Compound & Space group & System & Functional & Result \\
\hline
Y2Pt6Sn & C2/m & (201) surface & an ML model of the study of adsorption in HSE06 (starting from r²SCAN's structures) & adsorption energy of O by HSE06 0.36 eV \\
(210) tetragonal La$_{10}$Se$_{19}$ surface & P4$_2$/n, #86 & - & an ML model of the study of adsorption in HSE06+D4 (starting from r²SCAN+rVV10's structures) & adsorption energy of O by HSE06+D4 0.54 eV \\
(110) cubic NaSrP surface & F$\bar{4}$3m, #216 & - & an ML model of the study of adsorption in HSE06 (starting from r²SCAN's structures) & adsorption energy of CO by HSE06 -0.61 eV \\
NiAs & P63/mmc & (10-10) surface & ML-DFT (r2SCAN) & adsorption energy of F by r2SCAN -0.08 eV \\
Ta2Ir4RhW5 & P-1 & (100) surface & ML-RPBE & adsorption energy of O by RPBE -1.28 eV \\
(110) tetragonal SrIrSn$_5$ surface & P4/mmm, #123 & - & an ML model of the study of adsorption in HSE06+D4 (starting from r²SCAN's structures) & adsorption energy of CO by HSE06+D4 -1.52 eV \\
(114) tetragonal Zr$_9$Sc$_{12}$Se$_{16}$S$_2$ surface & P4/mmm, #123 & - & ML-RPBE & adsorption energy of H by RPBE -0.52 eV \\
orthorhombic iridium ditelluride (IrTe$_2$) & Pnnm, #58 & (101) surface & an ML model of the study of adsorption in HSE06+D4 (starting from r²SCAN's structures) & adsorption energy of N by HSE06+D4 1.94 eV \\
(110) cubic Zr$_5$C$_3$Ni$_2$ surface & P$\bar{4}$3m, #215 & - & ML-RPBE & adsorption energy of CH3 by RPBE -0.09 eV \\
(112) tetragonal CaNi$_2$SiGe surface & P4/nmm, #129 & - & ML-RPBE & adsorption energy of CO by RPBE -1.39 eV \\
(102) orthorhombic Ca$_4$Ag$_3$Zn surface & Pmm2, #25 & - & ML-BEEF-vdW, on RPBE's structures & adsorption energy of Cl by BEEF-vdW -2.74 eV \\
(110) orthorhombic NiHf$_2$O$_5$ surface & Cmcm, #63 & - & ML-DFT (r2SCAN) & adsorption energy of F by r2SCAN 0.37 eV \\